Output of a DFT surrogate for known or invented materials (not first-principles results):

ML-r²SCAN+rVV10 gives a neutral In vacancy defect (Vac_In) in ordered In0.125Ga0.875N [F-43m, No. 216] (In-rich conditions) a ΔEf of 5.83 eV.
ML-DFT (r2SCAN) gives a neutral Ni vacancy defect (Vac_Ni) in NaNi4S8 [R-3m, No. 166] (Ni-rich conditions) a ΔEf of 2.28 eV.
ML-DFT (r2SCAN) predicts that a neutral C vacancy defect (Vac_C) in Y2B3C2 [Cmmm, No. 65] (C-rich conditions) has a ΔEf of 2.02 eV.
ML-DFT (r2SCAN) gives a neutral Tl vacancy in TlPb2BiO4 [P4mm] (Tl-rich) a ΔEf of 2.11 eV.